{"formula": "monoclinic Gd2Te4O11", "sg": "No. 15", "xc": "ML-r2SCAN", "largest phonon DOS gap [cm⁻¹]": 64}
{"formula": "rhombohedral Li3S2(10-11) surface", "sg": "No. 148", "case": "from the bulk band edges", "xc": "ML-HSE06", "EA [eV]": 1.98}
{"formula": "monoclinic GdZnCrO5", "sg": "No. 12", "xc": "ML-r2SCAN+U", "predicted band gap including spin-orbit coupling [eV]": 0.41}
{"formula": "triclinic VIn3Ga4Co2Rh6", "sg": "No. 1", "xc": "ML-r2SCAN+rVV10", "net magnetization [μB per atom]": 0.001}
{"formula": "triclinic SrFeSn2F8", "sg": "No. 2", "xc": "ML-r2SCAN+U", "bulk modulus of elasticity [GPa]": 35}
{"formula": "tetragonal Al4IrCu", "sg": "No. 123", "xc": "ML-r2SCAN", "reflectivity for light of wavelength 633 nm [%]": 57.6}
{"formula": "tetragonal Nb5RuPt4", "sg": "No. 123", "xc": "ML-r2SCAN", "RMS Fermi velocity [×10⁵ m/s]": 5.35}
{"formula": "triclinic BaAg2CSeS3", "sg": "No. 1", "xc": "ML-r2SCAN+rVV10", "vibrational free energy at 298 K [meV atom⁻¹]": -27}
{"formula": "monoclinic MgGa2GeN4", "sg": "No. 9", "xc": "ML-r2SCAN shifted to the HSE06 gap", "energy at which direct absorption first reaches 10 per micrometre [eV]": 4.46}
{"formula": "MgY4Si3O13", "sg": "P63", "xc": "ML-r2SCAN", "DOS effective mass m_d* of the conduction band [m_0]": 1.00}
{"formula": "tetragonal CaCoGa6", "sg": "No. 123", "xc": "ML-r2SCAN", "remark": "probably metallic, and in good metals electrons carry most of the heat", "minimum lattice thermal conductivity [W/mK]": 0.781}
{"formula": "monoclinic Ba2Zn3Pt2Sn", "sg": "No. 8", "xc": "ML-r2SCAN", "mean interband ε″ (800–2500 nm)": 31.6}